Estimates, from a fitted model

# ML-estimated band gap [eV]; ML-estimated heat of formation [eV/atom]
Na3BeCr3P6Se22 1.4, -0.52
Ca4AlTaO8 5.0, -3.38
TlNaS2 2.1, -0.69
Ag2Ca0.75Sr0.25V4O12 1.9, -2.20
Sr3Ti2O5H4 (space group I4/mmm, No. 139) 1.5, -2.23
Sc0.012Li0.188ZnP2 1.8, -0.39
Li3BiSe3 1.3, -0.97
Lu0.06Pr0.94VO4 3.3, -3.15
Ga1.9Sn0.1O3 4.9, -2.22
lithium orthothiosilicate (Li4SiS4) 4.3, -1.38
Pb0.05Co0.95Br2 3.6, -0.73
YK3B2Se6 (space group P21/c) 2.5, -1.16
Tl2GeS3 2.1, -0.44
Ta2Tl3Se11As 1.2, -0.47
Tl1.99Li0.01Hg3Te4 0.9, -0.21
MnCaSe2 2.4, -1.54
Na2Ti2ZnBr12 2.1, -1.38
Cs0.99Tl0.01GaSe3 (space group P2_1/c, No. 14) 2.1, -0.91
Zn0.1Ga0.95Sb0.9Te0.05 0.76, -0.22
CsPbBr0.89Cl2.11 2.7, -1.59
Ca3Ti2O5F4 (space group I4/mmm, No. 139) 3.6, -3.65
Sr2MgAs0.8Sb0.2P (space group Cmc21) 1.6, -1.16
CeTeHO5 3.1, -2.14
Rb0.1Cs0.9PbI3 1.8, -1.07
Bi2S2.97Se0.03 1.2, -0.30
Ca2Sb2Te5 0.74, -0.83
TlBi2NCl14 2.3, -0.56
Ag3Sn2SI9 1.4, -0.39
LuCdO3 3.4, -2.61
Cs0.9K0.1YCdSe3 2.5, -1.56
CdFe0.8Cr1.2O4 1.8, -1.94
TlIn0.85Ga0.15Te2.04 0.8, -0.40